| Formula | Symmetry | Method | Remark | Result |
|---|---|---|---|---|
| FHoNi | F-43m, cubic | ML-r2SCAN | - | static dielectric constant 28.7 |
| indium(001) [I4/mmm]/germanium dibromide (110) [Pnnm] stack | - | ML-r2SCAN+rVV10 with HSE06 band edges | this method failed a lab check | electron barrier 0.80 eV |
| sodium magnesium fluoride (010) [Pnma] deposited on thallium bismuth telluride (10-11) [R-3m] | - | ML-r2SCAN+rVV10 | this method failed a lab check | work of separation 0.33 J/m² |
| 1L molybdenum disulfide contacted by bismuth(01-12) | - | ML-r2SCAN+rVV10 | - | unrelaxed work of separation 0.36 J/m² |